Rough figures, taken from calculations and perturbed at random

approximate HSE06 predicts that a complex of a C atom occupying an O site and Zr at an Al site in α-Al2O3 has a ε(+3/+2) − E_V of 2.44 eV. approximate HSE06 predicts that a nearest-neighbor pair of lanthanum at a hafnium site and an aluminum atom occupying a hafnium site in HfZrO4 (Pc) (an ordered alloy) (remark: the host may rearrange around Al_Hf–La_Hf(+2); the host may rearrange around Al_Hf–La_Hf(+1)) has a transition level above valence band (+2/+1) of 0.52 eV.